ML-HSE06 on a learned potential's paths gives Ca migration by the vacancy mechanism in RbCaGaTe3 (Cmcm) (charge: 1, path: the easiest) a barrier height for migration of 0.93 eV.

ML-r2SCAN+rVV10 with HSE06 band edges predicts that Fm-3m Rh(111) on I4/mmm Bi2O2Te(103) (remark: this method failed a lab check) has an n-type SBH of -0.29 eV.

ML-r2SCAN gives MgIn2 (P63/mmc) a formation energy per atom of -0.05 eV/atom.

ML-r2SCAN+rVV10 with HSE06 band edges predicts that a hydrogen interstitial defect in kesterite Cu2ZnGeTe4 (at the defect's most favorable μ limit) (remark: further charges may be stable) has a formation energy with the Fermi level at midgap of 1.78 eV.